Estimates, from a fitted model

RbLiPr2S4 (room temperature) — ML-estimated band gap: 3.55 electron volts
Update: Fe2Cr2C3 ML-estimated Debye temperature θ_D is 774 kelvins.
By comparison, the ML-estimated volume per atom of Na2FeMgN6C6 is 15.51 Å³.
- TbRb3Cl6: ML-estimated formation enthalpy per atom ~ -2.4 eV/atom